Estimated by a model fitted to DFT

[estimated r2SCAN+rVV10] P63/mmc Ti2AlC(0001) on I41md NbP(101): work of separation = 4.89 J/m²
[estimated r2SCAN+rVV10] cubic NbN(100)/K₂PdCl₆(100) interface (remark: this method failed a lab check: work of separation): work of separation = 0.6 J/m²
[estimated r2SCAN+rVV10] V₃B₄(001)/cubic PbTiO₃(100) interface (remark: this method failed a lab check: work of separation): work of separation = 3.06 J/m²
[estimated r2SCAN+rVV10] SrMg(100)/CaHCl(001) interface (remark: this method failed a lab check: work of separation): work of separation = 0.23 J/m²
[estimated r2SCAN+rVV10] Fd-3m MgCu2(110) on Pca21 ZrO2(100) (remark: this method failed a lab check: work of separation): work of separation = 1.39 J/m²
[estimated r2SCAN+rVV10] V₂GaC(0001)/Ga₄GeO₈(20-1) interface (remark: this method failed a lab check: work of separation): work of separation = 1.8 J/m²
[estimated r2SCAN+rVV10] AuSn(0001)/Ge₂Sb₂Te₅(0001) interface (remark: this method failed a lab check: work of separation): work of separation = 0.95 J/m²
[estimated r2SCAN+rVV10] P6/mmm AlB2(0001) on R-3m YOF(01-12) (remark: this method failed a lab check: work of separation): work of separation = 0.88 J/m²
[estimated r2SCAN+rVV10] Mo(100)/cubic CdSe(100) interface (remark: this method failed a lab check: work of separation): work of separation = 2.39 J/m²
[estimated r2SCAN+rVV10] Ca(001)–TaSi₂(0001) (C40 type) interface (remark: this method has passed no lab check, and failed one on pairs that react): work of separation = 1.99 J/m²
[estimated r2SCAN+rVV10] Cr(110)/AlB2-type YSi₂(11-20) interface: work of separation = 2.9 J/m²
[estimated r2SCAN+rVV10] CoGa(110)/Ba₂PCl(01-12) interface (remark: this method failed a lab check: work of separation): work of separation = 0.63 J/m²
[estimated r2SCAN+rVV10] YZn(110)/Rb₂Se(111) interface (remark: this method failed a lab check: work of separation): work of separation = 0.66 J/m²
[estimated r2SCAN+rVV10] Ba₅Nb₄O₁₅(0001)/Mg₂GeO₄(111) interface: work of separation = 1.96 J/m²
[estimated r2SCAN+rVV10] Cr(111)/cubic C(111) interface (remark: this method failed a lab check: work of separation): work of separation = 4.99 J/m²
[estimated r2SCAN+rVV10] NiAl(110) on Mo2C(110) (ζ-Fe2N structure) (remark: this method has passed no lab check, and failed one on pairs that react): work of separation = 3.4 J/m²